Estimated by a model fitted to DFT

diamond, Cl_C-S_C pair by estimated HSE06 (remark: shallow levels aren't counted) => +3/+2 charge-state transition energy above the VBM 0.94 eV